Properties predicted by machine learning for possibly hypothetical materials

Formula & Space group & Functional & Speed of sound (transverse waves) [km s⁻¹] \\
\hline
Pb2RuAsO6 & P21/c & ML-r2SCAN & 2.58 \\